Calculated results with some random noise added

bixbyite In2O3, N on O's site by approximate HSE06 → position of the 0/-1 level above the VBM 1.99 eV
diamond cubic Si (space group Fd-3m), nearest-neighbor pair of a F interstitial and interstitial F by approximate HSE06 → neutral-state association energy 2.17 eV
sapphire (Al2O3), nearest-neighbour pair of substitutional Ti on the Al site and substitutional Si on the Al site by approximate HSE06 → binding energy (Fermi level at the valence band's top) 0.03 eV
α-quartz SiO2, C_O-S_O complex by approximate HSE06 (remark: C_O–S_O(-1) has rearranged away from the named sites) → binding energy of the complex formed via C_O(-1) + S_O(0) → C_O–S_O(-1) 1.29 eV